Rough figures, taken from calculations and perturbed at random

| Crystal | Space group | System | Theory | Remark | Result |
|---|---|---|---|---|---|
| silicon | - | F interstitial and the Sb-on-Si substitution on neighbouring sites | approximate HSE06 | - | binding energy for all-neutral constituents 1.46 eV |
| periclase (MgO) | - | empty O lattice site as a nearest neighbour of Sc substituting for Mg | approximate HSE06 | - | binding energy in the neutral charge state 0.45 eV |
| β-Si3N4 | - | V_N-H_i complex | approximate HSE06 | - | binding energy with the Fermi level at the valence band's top -1.06 eV |
| w-AlN | - | first-neighbour pair formed by Hf substituting for Al and the Zn_Al substitutional defect | approximate HSE06 | at or just beyond a band edge in HSE06 | -1/-2 ionization level above the VBM 5.92 eV |
| o-HfO2 | Pca21 | La-on-Hf substitution immediately neighbouring Al on the Hf sublattice | approximate HSE06 | the host may rearrange around Al_Hf–La_Hf(+1); the host may rearrange around Al_Hf–La_Hf(0) | ε(+1/0) − E_V 0.46 eV |
| hafnon, HfSiO4 | - | nearest-neighbour configuration of a vacancy on the Si sublattice and a single F atom replacing O | approximate HSE06 | the host may rearrange around F_O–v_Si(+2); a lower state of F_O–v_Si(+2) may be missing; F_O–v_Si(+1) can rearrange into a lower defect; the host may rearrange around F_O–v_Si(+1); F_O–v_Si can rearrange into a lower defect | charge transition level (+2/+1) below the conduction band minimum 5.72 eV |
| Hf0.5Zr0.5O2 in hafnia's polar orthorhombic form, with Hf and Zr in alternate (001) planes | - | La on Hf's site next to Ta on Hf's site | approximate HSE06 | some electrons of La_Hf–Ta_Hf(-4) may be the host's own; some electrons of La_Hf–Ta_Hf(-5) may be the host's own; La_Hf–Ta_Hf(-5) may not be converged | -4/-5 level, VBM-referenced 5.85 eV |
| 4H-SiC | P63mc | nearest-neighbor pair of a Mg_Si substitution and a Be_Si substitution | approximate HSE06 | - | energy lowering upon pairing, Be_Si(-1) + Mg_Si(-1) → Be_Si–Mg_Si(-2) -0.13 eV |
| wurtzite GaN | P63mc | 1NN complex of a single S atom replacing N with a single S atom replacing N | approximate HSE06 | - | neutral binding energy -0.44 eV |
| germanium | - | Bi on Ge's site next to C on Ge's site | approximate HSE06 | - | transition level above valence band (0/-1) 0.7 eV |
| cubic Y2O3 | Ia-3 | Ca_Y-Ge_Y complex | approximate HSE06 | some electrons of Ca_Y–Ge_Y(-3) may be the host's own | -2/-3 ionization level above the VBM 5.29 eV |
| zinc-blende ZnSe | - | 0 state of vacancy-mediated Si_Zn (V_Zn partner) | approximate r2SCAN | - | rate-limiting migration barrier (in all three dimensions) 1.95 eV |
| BAs | - | substitutional Y on the B sublattice diffusing with a B vacancy carrying total charge -3, zinc-blende | approximate r2SCAN | In r2SCAN the search met a form with two or more host atoms on other elements' sites, 1.8 eV under the path's top | migration enthalpy (in all three dimensions) 3.01 eV |
| Sc2O3 | Ia-3 | As migration by the interstitial mechanism, bixbyite, charge +5 | approximate HSE06 | r2SCAN's barrier changed by -0.57 eV from the smaller supercell to the larger, so it may not be converged in the cell's size | migration barrier (in all three dimensions) 1.71 eV |
| monoclinic ZrO2 | - | Ge on the Zr sublattice as a nearest neighbour of the N-on-O substitution | approximate HSE06 | - | binding energy (positive if they attract) (Ge_Zr(0) + N_O(+1) → Ge_Zr–N_O(+1)) 1.67 eV |
| α-quartz SiO2 | - | interstitial potassium beside a sulfur atom occupying an oxygen site | approximate HSE06 | S_O–K_i(+2) is lower with its parts further apart | binding energy (attraction positive) for S_O(+1) + K_i(+1) → S_O–K_i(+2) -0.89 eV |